crystal	theory	interface energy [J/m²]
TiNi3 on c-BN(001)	ML-r²SCAN	3.6
ScRu–CdSe(0001) interface	ML-r²SCAN	-0.8
Hf3Si2–6H-SiC(000-1) interface	ML-r²SCAN	1.8
CoSi2–AlP(001) interface	ML-r²SCAN	1.5
TaPd2–6H-SiC(000-1) interface	ML-r²SCAN	1.5
Au–Ga2AsSb(001) interface	ML-r²SCAN	0.3
CuGa2 on Si(001), with segregated N	ML-r²SCAN	0.7
Y5Ge3–Si(110) interface	ML-r²SCAN	0.3
FeCo2Si–SiGe(100) interface	ML-r²SCAN	2.2
Ru–InAlP2(001) interface	ML-r²SCAN	0.7
ScIn3–c-BN(110) interface	ML-r²SCAN	3.0
In on SiGe(001)	ML-r²SCAN	0.5